Values estimated by a neural network for known or invented materials (not simulated directly).

orthorhombic Ca-Au-Al compound Ca<sub>4</sub>Au<sub>3</sub>Al(0 0 1) slab in No. 25
functional: an ML model of the study of adsorption in HSE06 (starting from r2SCAN's structures)
CO adsorption energy (HSE06): -0.8 eV

monoclinic NdCl3·6H2O in No. 13
functional: ML-r2SCAN
CBM effective mass: 0.5 m_0

orthorhombic Ir-Zn compound Ir<sub>63</sub>Zn in No. 42
functional: ML-r2SCAN
enthalpy of formation: 0.0 eV atom⁻¹

RbV3O8 in P21/m
functional: ML-r2SCAN
CBM effective mass: 3 m_0